crystal	space group	case	theory	remark	charge-state -1 formation energy (EF at the VB maximum) [eV]
monoclinic antimony sulfate	#14	substitutional F on the O site (FO), at the allowed chemical potentials that minimize its formation energy	ML-r²SCAN with HSE06 band edges	further charges may be stable	3.71
monoclinic Ba5SrO6	#12	H interstitial (H_i), at the allowed chemical potentials that minimize its formation energy	ML-r²SCAN with HSE06 band edges	further charges may be stable	4.25